Rough figures, taken from calculations and perturbed at random

Q: What does approximate r2SCAN give for the Mo interstitial, q = +2 in θ-Al2O3 (unpaired electrons: 2)?
A: The migration barrier (along [0 1 0]) is 1.05 eV.

Q: What does approximate HSE06 give for Si on Zn's site next to a vacancy of O in wurtzite ZnO (remark: Si_Zn–v_O(+4) may not be converged)?
A: The +4/+2 level relative to the VBM is 1.52 eV.

Q: What does approximate HSE06 give for a single Al atom replacing Ge and the S_Ge substitutional defect on neighbouring sites in germanium?
A: The transition level above valence band (0/-1) is 0.51 eV.

Task: estimate the approximate HSE06 result for C on O's site next to interstitial Li in monoclinic HfO2 (space group P21/c).
Answer: binding energy (positive if they attract) (C_O(-2) + Li_i(+1) → C_O–Li_i(-1)) 0.91 eV

Task: estimate the approximate r2SCAN result for the interstitial Fe atom carrying total charge +3 in La2O3 (hexagonal, unpaired electrons: 5) (remark: The lowest form's or the saddle's largest moves, in the smaller cell and then in HSE06, add up to over 0.8 Å, so HSE06's value is less sure).
Answer: long-range migration barrier (within the (0 0 1) plane) 0.76 eV

Q: What does approximate HSE06 give for the Al_B-C_B pair in h-BN (space group P63/mmc)?
A: The energy of the +1/0 transition above the valence band top is 3.48 eV.

Q: What does approximate HSE06 give for C at an interstitial site as a nearest neighbour of interstitial H in diamond (C)?
A: The fixed-charge binding energy (q = -1) is 3.54 eV.

Task: estimate the approximate HSE06 result for the nearest-neighbour configuration of the C-on-Si substitution and the V_Si defect in SiGe, ordered as zinc blende (the real alloy is random) (remark: C_Si–v_Si can rearrange into a lower defect; C_Si(0) can rearrange into a lower defect).
Answer: binding energy when E_F lies at the valence band's top 0.19 eV

Task: estimate the approximate HSE06 result for one N atom in place of a host O atom adjacent to F occupying one O site in β-Ga2O3.
Answer: position of the +1/0 level above the VBM 1.69 eV

Task: estimate the approximate HSE06 result for Ga on Hf's site next to Y on Hf's site in HfZrO4 (space group Pc) (an ordered alloy).
Answer: complex binding energy for total charge -2 0.16 eV

Task: estimate the approximate HSE06 result for yttrium replacing a zirconium atom beside strontium in place of one zirconium atom in monoclinic ZrO2 (space group P21/c) (remark: the host may rearrange around Sr_Zr–Y_Zr(-1); the host may rearrange around Sr_Zr(0)).
Answer: energy released by the reaction Sr_Zr(0) + Y_Zr(-1) → Sr_Zr–Y_Zr(-1) 0.92 eV

Task: estimate the approximate HSE06 result for Li in place of one Ga atom next to S on the N site in wurtzite GaN.
Answer: transition level above valence band (+1/0) 0.76 eV

Q: What does approximate HSE06 give for Zr at a site normally held by Al as a nearest neighbour of the C-on-N substitution in wurtzite AlN (space group P63mc)?
A: The (+1/0) level measured from the valence band maximum is 1.14 eV.

Task: estimate the approximate HSE06 result for mobile interstitial Ca in charge state +2 in TiO2 (space group I41/amd) (anatase).
Answer: activation energy for migration (in all three dimensions) 0.36 eV

Q: What does approximate HSE06 give for magnesium at an indium site beside cadmium substituting for indium in zinc-blende InP (remark: the host may rearrange around Cd_In–Mg_In(0))?
A: The binding energy associated with Cd_In(-1) + Mg_In(-1) + 2 h⁺ → Cd_In–Mg_In(0) is 0.35 eV.

Task: estimate the approximate r2SCAN result for mobile interstitial B with charge +3 in InGaZnO4 (ordered crystalline).
Answer: kinetic barrier to long-range diffusion (along [0 1 0]) 1.27 eV